1. Y2Fe (Fm-3m), (211) facet: ML-r2SCAN meta-GGA surface energy 1.05 J/m²
2. Ba4Tc6O19 (I23), (111) facet: ML-r2SCAN meta-GGA surface energy 0.78 J/m²